Machine-learning estimates, not calculations

Q: What does ML-r2SCAN+rVV10 give for hexagonal ZnO(10-10) with an orthorhombic Sr2Sn(100) overlayer?
A: The W_sep is 1.61 J/m^2.

Task: estimate the ML-r2SCAN+rVV10 result for trigonal MgBr2(0001) with an orthorhombic NiGe(101) overlayer (remark: this method failed a lab check: work of separation).
Answer: W_sep 0.25 J/m^2

Task: estimate the ML-r2SCAN+rVV10 result for orthorhombic SrSn(010) with an orthorhombic CaAg(010) overlayer.
Answer: W_sep 0.92 J/m^2

Task: estimate the ML-r2SCAN+rVV10 result for a film of Na(110) on LiCl(001) (rock salt type) (remark: this method failed a lab check: a work of adhesion's change between two substrates).
Answer: W_sep 0.25 J/m^2

Task: estimate the ML-r2SCAN+rVV10 result for antifluorite K2Te(110) with a hexagonal Hf5Ge3(10-10) overlayer (remark: this method failed a lab check: work of separation).
Answer: W_sep 0.96 J/m^2

Task: estimate the ML-r2SCAN+rVV10 result for Immm CsS(010) on Fm-3m Li2S(111).
Answer: W_sep 0.26 J/m^2

Q: What does ML-r2SCAN+rVV10 give for a film of Au(001) on NbO(110) (niobium monoxide type) (remark: this method has passed no lab check, and failed one on pairs that react)?
A: The W_sep is 2.6 J/m^2.

Q: What does ML-r2SCAN+rVV10 give for β-Mo2N(101) with a cubic HoTl(110) overlayer?
A: The W_sep is 3.46 J/m^2.

Q: What does ML-r2SCAN+rVV10 give for rock-salt LiI(110) with a cubic CoSi(110) overlayer (remark: this method failed a lab check: work of separation)?
A: The W_sep is 0.46 J/m^2.

Q: What does ML-r2SCAN+rVV10 give for tetragonal ZrSiSe(001) with a fcc Pb(100) overlayer?
A: The W_sep is 0.56 J/m^2.

Q: What does ML-r2SCAN+rVV10 give for Pmmn Ag3Sn(001) on I4/mcm Mo2B(101)?
A: The W_sep is 2.79 J/m^2.

Q: What does ML-r2SCAN+rVV10 give for tetragonal LaOBr(001) with a hexagonal KSnAs(10-10) overlayer?
A: The W_sep is 0.33 J/m^2.

Task: estimate the ML-r2SCAN+rVV10 result for fcc Rh(100) with an orthorhombic Y4C5(010) overlayer.
Answer: W_sep 4.11 J/m^2

Task: estimate the ML-r2SCAN+rVV10 result for spinel MgIn2S4(100) with a L12 HfIr3(100) overlayer (remark: this method failed a lab check: work of separation).
Answer: W_sep 2.6 J/m^2

Q: What does ML-r2SCAN+rVV10 give for hexagonal CuS(0001) with a CrB-type TaB(010) overlayer?
A: The W_sep is 4.01 J/m^2.

Q: What does ML-r2SCAN+rVV10 give for P21/m TaS3(10-1) on Pnma NiSi(001)?
A: The W_sep is 1.17 J/m^2.

Task: estimate the ML-r2SCAN+rVV10 result for rhombohedral MgAl2Se4(0001) with a β-CdUO4(010) overlayer.
Answer: W_sep 0.26 J/m^2

Q: What does ML-r2SCAN+rVV10 give for trigonal BaSb2O6(10-12) with a rhombohedral LaAlO3(01-12) overlayer?
A: The W_sep is 2.27 J/m^2.

Q: What does ML-r2SCAN+rVV10 give for FeB-type ZrGe(110) with a cubic LuPd(110) overlayer?
A: The W_sep is 2.23 J/m^2.

Task: estimate the ML-r2SCAN+rVV10 result for La(111) on MoO3(100) (molybdite structure) (remark: this method failed a lab check: a work of adhesion's change between two substrates).
Answer: W_sep 4.78 J/m^2

Q: What does ML-r2SCAN+rVV10 give for CsCl-type NdCd(111) with a hexagonal YB2(10-11) overlayer?
A: The W_sep is 2.18 J/m^2.

Task: estimate the ML-r2SCAN+rVV10 result for cubic CsAu(110) with an orthorhombic RbO(011) overlayer.
Answer: W_sep 0.25 J/m^2

Task: estimate the ML-r2SCAN+rVV10 result for tetragonal BaO2(110) with an antiperovskite K3AuO(100) overlayer.
Answer: W_sep 0.3 J/m^2

Q: What does ML-r2SCAN+rVV10 give for cubic FeNi3(100) with a tetragonal Ta2Si(101) overlayer?
A: The W_sep is 4.71 J/m^2.

Task: estimate the ML-r2SCAN+rVV10 result for tetragonal Ti2N(111) with a rhombohedral Ni3C(01-12) overlayer.
Answer: W_sep 4.24 J/m^2

Task: estimate the ML-r2SCAN+rVV10 result for monoclinic AlNbO4(001) with a tetragonal Nb4N5(100) overlayer (remark: this method failed a lab check: work of separation).
Answer: W_sep 1.25 J/m^2

Q: What does ML-r2SCAN+rVV10 give for tetragonal SnO(001) with a monoclinic Cu2GeSe3(010) overlayer?
A: The W_sep is 0.48 J/m^2.

Q: What does ML-r2SCAN+rVV10 give for hexagonal LaSeF(0001) with a hexagonal SrIn2P2(0001) overlayer?
A: The W_sep is 0.99 J/m^2.

Q: What does ML-r2SCAN+rVV10 give for I4/mcm Pt3Ge(112) on P4/mmm FePd(001)?
A: The W_sep is 3.89 J/m^2.

Q: What does ML-r2SCAN+rVV10 give for a film of Al(001) on La-terminated La2SiO5(010) (X1 oxyorthosilicate type) (remark: this method failed a lab check: a work of adhesion's change between two substrates)?
A: The W_sep is 1.08 J/m^2.

Q: What does ML-r2SCAN+rVV10 give for hexagonal BN(0001) with an orthorhombic SrGa2Te4(110) overlayer?
A: The W_sep is 0.22 J/m^2.

Task: estimate the ML-r2SCAN+rVV10 result for C2/m Ni3Sn4(100) on Fm-3m TiC(100).
Answer: W_sep 2.3 J/m^2